Machine-learning estimates, not calculations

Sb(0001) [R-3m]/BaMg2P2(0001) [P-3m1] interface by ML-r2SCAN+rVV10 (remark: this method failed a lab check: work of separation) → work of separation 0.6 J/m²